Estimates, from a fitted model

For each compound: ML-estimated atomic volume [Å³]; ML-estimated formation enthalpy [eV/atom]; ML-estimated shear modulus [GPa]
Cs₂RbGdCl₆ [Fm3̄m]: 36.3 -2.46 8.3
Ba₄KGa₅Se₁₂: 29.0 -1.43 15.8
CeGa₅Ni₂: 16.48 -0.55 52
Rb2SnC4O8 [C2/c]: 14.99 -1.57 15.0
SrTe₃O₇ [P2₁/c]: 16.16 -1.61 22.5
H₉IP₆N₂Cl₂: 16.18 -0.26 6.9
MnZn2GeTe4S2: 26.6 -0.50 18.6
Fe₂MoSi₄: 12.52 -0.37 132
Sn3SbO4F3: 16.82 -1.96 20.4
Rb₈CrSi₃AgF₂₄: 16.50 -3.18 13.2
Rb₂Sc₃AgF₁₂: 15.24 -3.64 26.4
KSrCoF₆: 15.16 -3.04 18.4
Y₂Al₉Ni₃: 16.51 -0.59 72
Cs₂Fe₃S₄: 25.6 -0.96 14.1
As₂Br₃Mn₄: 23.5 -0.74 14.8
KBaAl5O9: 13.79 -3.33 44.7